Neural-network predictions:

When the Ca(001)–B-terminated aluminium diboride-type VB$_{2}$(0001) interface is calculated with ML-r²SCAN+rVV10 (remark: this method failed a lab check), the work of separation is 3.09 J/m².

When Tl(0001) on WB(112) (α-MoB structure) is calculated with ML-r²SCAN+rVV10 (remark: this method failed a lab check), the work of separation is 1.48 J/m².

When Pb(001) on ZnF2(110) (rutile structure) is calculated with ML-r²SCAN+rVV10 (remark: this method failed a lab check), the work of separation is 0.42 J/m².

We ran ML-r²SCAN+rVV10 on the AgMg(110)–X2 oxyorthosilicate-type Y$_{2}$SiO$_{5}$($\bar{1}$11) interface (remark: this method failed a lab check) and found that its work of separation is 1.09 J/m².

We ran ML-r²SCAN+rVV10 on the Ni(111)–B-terminated CuAl2-type W$_{2}$B(001) interface (remark: this method failed a lab check) and found that its work of separation is 4.68 J/m².

We ran ML-r²SCAN+rVV10 on the Li(110)–Si$_{3}$N$_{4}$(10$\bar{1}$0) (α-silicon nitride type) interface (remark: this method failed a lab check) and found that its work of separation is 2.59 J/m².

When the V(110)–orthorhombic perovskite-type LaInO$_{3}$(100) interface is calculated with ML-r²SCAN+rVV10 (remark: this method failed a lab check), the work of separation is 3.60 J/m².

We ran ML-r²SCAN+rVV10 on the Cr(110)–rock salt-type NbC(110) interface (remark: this method failed a lab check) and found that its work of separation is 4.51 J/m².

We ran ML-r²SCAN+rVV10 on the Au(111)–rock salt-type NaF(001) interface (remark: this method failed a lab check) and found that its work of separation is 0.40 J/m².

When the Ru(0001)–CrB-type VB(101) interface is calculated with ML-r²SCAN+rVV10 (remark: this method failed a lab check), the work of separation is 5.04 J/m².

We ran ML-r²SCAN+rVV10 on the Ru(0001)–berlinite-type AlPO$_{4}$(10$\bar{1}$2) interface (remark: this method failed a lab check) and found that its work of separation is 1.01 J/m².

When the Cu(001)–scheelite-type HfGeO$_{4}$(001) interface is calculated with ML-r²SCAN+rVV10 (remark: this method failed a lab check), the work of separation is 0.97 J/m².

We ran ML-r²SCAN+rVV10 on the Os(0001)–TiO$_{2}$(101) (rutile type) interface (remark: this method failed a lab check) and found that its work of separation is 1.67 J/m².

When Cr(110) on V-ended VB2(0001) (aluminium diboride structure) is calculated with ML-r²SCAN+rVV10 (remark: this method failed a lab check), the work of separation is 5.04 J/m².

We ran ML-r²SCAN+rVV10 on the Pd(001)–scheelite-type CaWO$_{4}$(001) interface (remark: this method failed a lab check) and found that its work of separation is 0.79 J/m².

We ran ML-r²SCAN+rVV10 on the La(001)–orthorhombic perovskite-type CaZrO$_{3}$(001) interface (remark: this method failed a lab check) and found that its work of separation is 1.49 J/m².

We ran ML-r²SCAN+rVV10 on Au(111) on TaC(110) (rock salt structure) (remark: this method failed a lab check) and found that its work of separation is 3.04 J/m².

We ran ML-r²SCAN+rVV10 on W(110) on Si2N2O(010) (sinoite structure) (remark: this method failed a lab check) and found that its work of separation is 2.84 J/m².

When the Ir(001)–litharge-type SnO(001) interface is calculated with ML-r²SCAN+rVV10 (remark: this method failed a lab check), the work of separation is 2.65 J/m².

When the CuZn(110)–andalusite-type Al$_{2}$SiO$_{5}$(001) interface is calculated with ML-r²SCAN+rVV10 (remark: this method failed a lab check), the work of separation is 0.79 J/m².

We ran ML-r²SCAN+rVV10 on the Pd(111)–TaN(11$\bar{2}$0) (ε-TaN type) interface (remark: this method failed a lab check) and found that its work of separation is 2.60 J/m².

When the Hf(0001)–orthorhombic perovskite-type YAlO$_{3}$(010) interface is calculated with ML-r²SCAN+rVV10 (remark: this method failed a lab check), the work of separation is 3.08 J/m².

When Na(110) on Mo2N(001) (anti-anatase structure) is calculated with ML-r²SCAN+rVV10 (remark: this method failed a lab check), the work of separation is 1.20 J/m².